Crystal  Space group  Case  Method  Remark  Result
amorphous Sn0.4Ge0.28In0.24Zn0.08O1.8  -  -  ML-r2SCAN+rVV10  a learned potential made the glass  average number of nearest neighbors per cation 5.36
Rb2TeCl6(110) [Fm-3m]/KF(100) [Fm-3m] heterojunction  -  -  ML-r2SCAN+rVV10 with HSE06 band edges  -  CBO (Rb2TeCl6 relative to KF) -3.79 eV
rhombohedral AsS24I3  No. 160  -  ML-r2SCAN+rVV10  -  stiffness coefficient c12 3 GPa
orthorhombic Ba3BPSe7  No. 62  -  ML-r2SCAN+rVV10  -  vibrational free energy at 50 K 30.9 meV/atom
V5CrGe2  P-4m2  -  ML-r²SCAN  -  electronic DOS g(EF) 0.96 per eV per atom
orthorhombic NiZrIn3  No. 63  -  ML-r²SCAN  -  stiffness coefficient c33 155 GPa
orthorhombic Ba2ScF6  No. 71  at 300 K  ML-r²SCAN  -  κL,c 1.95 W/m·K
Ca2MnCo8  P4/mmm  -  ML-r²SCAN  -  imaginary part of the dielectric constant due to interband transitions at 5 eV 5.15